Neural-network predictions for materials that may not exist:

## L10 NbIr (100) on top of orthorhombic Ag2SeO4 (011)
ML-r2SCAN+rVV10 results
remark: this method failed a lab check
work of interfacial separation: 4.4 J/m²

## P-3m1 Er2O2Se(0001) on R3m GeTe(11-20)
ML-r2SCAN+rVV10 results
remark: this method failed a lab check
work of interfacial separation: 0.5 J/m²

## rock-salt NdTe (100) on top of orthorhombic CaTi2O4 (001)
ML-r2SCAN+rVV10 results
remark: this method failed a lab check
work of interfacial separation: 1.1 J/m²

## fcc Ni (111) on top of hexagonal MgB2 (10-11)
ML-r2SCAN+rVV10 results
remark: this method failed a lab check
work of interfacial separation: 3.5 J/m²

## tetragonal Sn (101) on top of tetragonal MgF2 (110)
ML-r2SCAN+rVV10 results
remark: this method failed a lab check
work of interfacial separation: 0.3 J/m²

## Fd-3m C(100) on Pm-3m TmTl(100)
ML-r2SCAN+rVV10 results
remark: this method failed a lab check
work of interfacial separation: 4.9 J/m²

## hexagonal Ti (10-11) on top of orthorhombic OsP2 (010)
ML-r2SCAN+rVV10 results
remark: this method failed a lab check
work of interfacial separation: 4.4 J/m²

## Pm-3m NdZn(111) on Pnnm RuAs2(010), fit 2
ML-r2SCAN+rVV10 results
remark: this method failed a lab check
work of interfacial separation: 2.6 J/m²

## P4/mmm FePt(001) on C2/m TaTe2(20-1)
ML-r2SCAN+rVV10 results
remark: this method failed a lab check
work of interfacial separation: 1.7 J/m²

## hexagonal Ru7B3 (0001) on top of YGa2P2 (0001) [P6_3/mmc]
ML-r2SCAN+rVV10 results
remark: this method failed a lab check
work of interfacial separation: 3.7 J/m²

## cubic TiN (100) on top of orthorhombic NiSi (001), lattice match 3
ML-r2SCAN+rVV10 results
remark: this method failed a lab check
work of interfacial separation: 1.8 J/m²

## cubic SrF2 (110) on top of TiO2 (112) [I4_1/amd]
ML-r2SCAN+rVV10 results
remark: this method failed a lab check
work of interfacial separation: 0.6 J/m²

## rhombohedral Sb (0001) on top of pyrite-type PdAs2 (100), lattice match 2
ML-r2SCAN+rVV10 results
remark: this method failed a lab check
work of interfacial separation: 0.7 J/m²

## Cmcm ZrSi2(010) on Pnma NiSi(001)
ML-r2SCAN+rVV10 results
remark: this method failed a lab check
work of interfacial separation: 3.3 J/m²

## Fm-3m Al(100) on F-43m AlP(110)
ML-r2SCAN+rVV10 results
remark: this method failed a lab check
work of interfacial separation: 1.0 J/m²

## SiC (110) [F-43m] on top of tetragonal BaSrTi2O6 (100) [perovskite (110)]
ML-r2SCAN+rVV10 results
remark: this method failed a lab check
work of interfacial separation: 2.6 J/m²

## Pnnm RuP2(010) on P63/mmc Al5C3N(0001)
ML-r2SCAN+rVV10 results
remark: this method failed a lab check
work of interfacial separation: 0.8 J/m²

## F-43m LuNiSb(110) on F-43m CuCl(110)
ML-r2SCAN+rVV10 results
remark: this method failed a lab check
work of interfacial separation: 1.4 J/m²

## tetragonal LaOCl (001) on top of rhombohedral CsGeI3 (11-20)
ML-r2SCAN+rVV10 results
remark: this method failed a lab check
work of interfacial separation: 0.2 J/m²

## cubic Li2S (111) on top of orthorhombic YGe (111)
ML-r2SCAN+rVV10 results
remark: this method failed a lab check
work of interfacial separation: 0.6 J/m²

## orthorhombic Rb2S3 (100) on top of Y (110) [Im-3m]
ML-r2SCAN+rVV10 results
remark: this method failed a lab check
work of interfacial separation: 2.8 J/m²

## F-43m ScNiBi(110) on C2/m Gd3BiO3(20-1)
ML-r2SCAN+rVV10 results
remark: this method failed a lab check
work of interfacial separation: 1.6 J/m²

## tetragonal Hf5Te4 (110) on top of rhombohedral GeTe (11-20)
ML-r2SCAN+rVV10 results
remark: this method failed a lab check
work of interfacial separation: 0.7 J/m²

## cubic SrMg (100) on top of Ti2S (100) [Pnnm]
ML-r2SCAN+rVV10 results
remark: this method failed a lab check
work of interfacial separation: 1.9 J/m²